ML-r2SCAN with hybrid band edges gives amorphous HfO2 on SiGe (remark: a learned potential made the glass; this method failed a lab check) an electron barrier of 2.0 eV.

ML-r2SCAN+rVV10 with HSE06 band edges gives CuAu(101) on top of zircon-type YVO4(110) an electron barrier of 0.4 eV.

ML-r2SCAN+rVV10 gives B4CGeO6 (P1) (temperature: 300) a mean lattice thermal conductivity with one isotope of each element at 300 K by the Boltzmann equation in r2SCAN of 43 W/(m K).

ML-r2SCAN+rVV10 gives tetragonal Ba2Nb5O9(001) deposited on CsCl-type SmZn(100) (remark: this method failed a lab check) a work of separation of 2.2 J/m².

ML-DFT (r2SCAN) gives Al2Mo3Nb3 (R32) a plasma frequency of 3.1 eV.

ML-r2SCAN+rVV10 gives amorphous Ti50Ta31Al19 oxide (remark: a learned potential made the glass) a formation energy of -3.2 eV/atom.

ML-DFT (r2SCAN) gives a dilute Sn solute in Sc (Fm-3m) a heat of solution from its element of -1.9 eV.

an ML model of a learned potential gives amorphous Si78Sc9Al7Ti6 oxide a density of 2.3 g/cm³.

ML-DFT (r2SCAN) predicts that a (10-11)-oriented surface of SrZr2 (P6/mmm) has a surface energy of 0.8 J/m².

ML-DFT (r2SCAN) predicts that Al2Au2Cu2FeZn (P-4m2) has a plasma frequency of 5.5 eV.

ML-r2SCAN+rVV10 gives Tl(0001) on AlF3(01−12) (rhombohedral trifluoride structure) (remark: this method failed a lab check) a work of separation of 0.3 J/m².

ML-DFT (r2SCAN) gives Au2HfPt3Si4 (P-4m2) a plasma frequency of 3.9 eV.

ML-DFT (r2SCAN) gives a dilute solid solution of germanium in fcc palladium a heat of solution from its element of -1.4 eV.

ML-r2SCAN+rVV10 predicts that non-crystalline WO3-ZnO-SnO2-Al2O3 (29.3 mol% ZnO, 20.9 mol% SnO2 and 4.7 mol% Al2O3, balance WO3) (remark: a learned potential made the glass) has a density of 6.0 g/cm³.

ML-DFT (r2SCAN) predicts that P2Pd3PtRb3Ti15 (C2/c) has a resistivity at 300 K of 113 μΩ cm.

ML-r2SCAN+rVV10 with HSE06 band edges gives the monoclinic V2O5(001)/cubic C(111) interface a valence offset (film less substrate) of -0.3 eV.

ML-DFT (r2SCAN) gives a (001)-oriented surface of AmBiO8V2 (I-4m2) (from the bulk band edges) an ionization potential of 6.1 eV.

ML-r2SCAN+rVV10 gives Cd2GaNaTe4 (Pmn2_1) a mean lattice thermal conductivity with one isotope of each element at 300 K by the Boltzmann equation in r2SCAN of 1.2 W/(m K).

ML-DFT (r2SCAN) predicts that In6La5Y (Immm) has a shear modulus of 21 GPa.

ML-RPBE gives a (001)-oriented surface of O4SbSc (P2_12_12) an adsorption energy of H by RPBE of -0.6 eV.

ML-DFT (r2SCAN) gives a (103)-oriented surface of F5GaMg (Immm) (from the bulk band edges) an ionization potential of 10.4 eV.

ML-r2SCAN+D4 gives the (01-11) surface of HfGeSe3 (R3m) an ionization potential of 5.3 eV.

ML-r2SCAN+rVV10 gives cubic TaN(100) deposited on fcc Rh(110) (remark: this method failed a lab check) a work of separation of 4.0 J/m².

ML-r2SCAN+rVV10 gives GeHgS (P3m1) (remark: without LO-TO splitting) a top optical phonon of 370 cm⁻¹.